# ML estimates

When trigonal SrCa2(OH)F5 (space group P3m1, no. 156) is calculated with ML-r2SCAN meta-GGA (remark: without LO-TO splitting), the top zone-centre optical mode is 2812 1/cm.

When the MoNi4/BP(001) interface is calculated with ML-r2SCAN with HSE06 band edges (remark: this method failed a lab check), the E_c − E_F at the interface is 1.33 eV.

When rhombohedral ScZr2N2 (space group R-3m, no. 166) is calculated with ML-r2SCAN meta-GGA, the estimated bandgap is 0.00 eV.

We ran ML-r2SCAN meta-GGA on the cubic MgMn3Se4(211) surface (space group P-43m, no. 215) and found that its specific surface energy is 0.69 J m-2.

When amorphous Hf0.6Al0.25Ti0.1La0.05O1.85 is calculated with ML-r2SCAN+rVV10 (remark: a learned potential made the glass), the formation energy is -3.58 eV atom⁻¹.

We ran an ML model of the study of a defect (r2SCAN, against HSE06's band edges) on Co on Si's site in Ag6SiO4(SO4) (space group I41/amd) (remark: further charges may be stable) and found that its ΔE_f of the defect at midgap under optimal growth conditions for its formation is 1.40 eV.

When R-3m YOF(0001) on Fm-3m Ba2MgWO6(100) is calculated with ML-r2SCAN+rVV10 with HSE06 band edges, the valence band offset E_v(film) − E_v(substrate) is -0.44 eV.

When the (10-14) surface of VB2 (space group P6/mmm) is calculated with ML-r2SCAN meta-GGA, the ΔE_F* (r2SCAN) is -1.28 eV.

We ran ML-r2SCAN+rVV10 on amorphous silicon aluminum oxynitride (Si0.65Al0.35O1.589N0.157) (remark: a learned potential made the glass) and found that its elastic modulus (E) is 97 GPa.

We ran ML-r2SCAN meta-GGA on monoclinic Ba6Pd2As (space group C2/m, no. 12) and found that its Drude plasma energy ħΩ_p is 1.61 eV.

We ran ML-r2SCAN+rVV10 on Fm-3m Pb(110) on Cmc21 HfGeTe4(010) (remark: this method failed a lab check) and found that its work per unit area to separate the interface into two free surfaces is 0.39 J m-2.

When an a-SiTiO4 gate dielectric on SiGe is calculated with ML-r2SCAN with hybrid band edges (remark: a learned potential made the glass; this method failed a lab check), the conduction band offset (barrier for electrons) is 1.27 eV.